| Formula | Space group | Theory | Result |
|---|---|---|---|
| Al2Ga4Sn3O15 | P-1 | ML-r2SCANh | electronic dielectric constant 3.49 |
| monoclinic ZrPbTl2S4 | C2/c | ML-hybrid DFT (HSE06) | electronic dielectric constant 8.8 |
| V2O5 | P4/n | ML-DFT (r2SCAN) | electronic dielectric constant 5.63 |
| tetragonal AlInBeTe4 | I-4 | ML-r2SCAN and r2SCAN+rVV10 | electronic dielectric constant 8.00 |
| orthorhombic ZnNa2OF2 | Pnma | ML-DFT (r2SCAN) | high-frequency dielectric constant ε∞ (r2SCAN) 2.36 |
| rhombohedral FeInSr2O5 | R3 | ML-hybrid DFT (HSE06) | electronic dielectric constant 3.98 |
| rhombohedral Ti2ZnSrO6 | R3 | ML-DFT (r2SCAN) | electronic dielectric constant 4.93 |
| Ba2AgWO6 | C2/m | ML-r2SCAN and HSE06 | electronic dielectric constant 5.80 |
| Cu2SiO4 | P4/nmm | ML-hybrid DFT (HSE06) | electronic dielectric constant 3.55 |
| triclinic TiSi4O10 | P-1 | ML-DFT (r2SCAN) | high-frequency dielectric constant ε∞ (r2SCAN) 2.59 |
| orthorhombic CrCa4N4 | Pnma | ML-hybrid DFT (HSE06) | electronic dielectric constant 5.52 |
| tetragonal CaAs2F12 | P-4m2 | ML-hybrid DFT (HSE06) | electronic dielectric constant 1.86 |